Values estimated by a neural network for known or invented materials.

amorphous Ga0.64Ta0.36OxNy (N/(N+O) = 0.33); ML-DFT-r2SCAN (remark: a learned potential made the glass); estimated bandgap with tail states 2.71 eV
orthorhombic NbTaMo2C4 (niobium tantalum molybdenum carbide) (space group Pnnm); ML-DFT-r2SCAN; estimated energy band gap 0.00 eV
triclinic C7H6ClOSe (space group P-1); ML-r²SCAN+rVV10; effective mass (holes) 4.5 m_e
Pm-3m LaB6(111) on Pm-3m NdHg(110), fit 2; ML-r²SCAN+rVV10 (remark: this method failed a lab check); work of separation per unit area 1.70 J m⁻²
film of hexagonal TaSi2(10-10) on cubic CdTe(110); ML-r²SCAN+rVV10 (remark: this method failed a lab check); work of separation per unit area 1.29 J m⁻²
tetragonal Fe-Co-Pt compound FeCo2Pt2 (space group I4/mmm); ML-DFT-HSE06; estimated energy band gap 0.00 eV
MgTiCr2As4O16 (space group Cmm2); ML-DFT-r2SCAN; static relative permittivity 20.8
monoclinic Y2ScIn3Se9 (yttrium scandium indium selenide) (space group P2_1/m), point defect Zr_Sc; ML-r²SCAN+rVV10 with HSE06 band edges (remark: further charges may be stable); E(0/-) - E_VBM 1.82 eV
monoclinic Ba-La-Ga-Pd compound Ba2La4GaPd5 (space group C2); ML-DFT-r2SCAN; plasma frequency 1.99 eV
tetragonal HgAg2SiSe4 (space group I-4), point defect P_Si; ML-r²SCAN with HSE06 band edges (remark: further charges may be stable); E(0/-) - E_VBM 1.31 eV
Pm-3m HfIr3(100) on I-42d CuInSe2(101); ML-r²SCAN+rVV10 (remark: this method failed a lab check); work of separation per unit area 2.63 J m⁻²
trigonal Ir3P (iridium phosphide) (space group P-31m), (10-11) slab; ML-DFT-r2SCAN; work function φ 5.14 eV